Neural-network predictions for materials that may not exist (not simulated directly).

ML-r²SCAN+rVV10 with HSE06 band edges predicts that AlF3 (11-20)/Ag3PS4 (110) has a valence offset (film less substrate) of -6.63 eV. ML-r²SCAN+rVV10 with HSE06 band edges gives RbNdSe2 (0001)/CdGeAs2 (110) (remark: 4f levels left out) a valence offset (film less substrate) of 0.53 eV.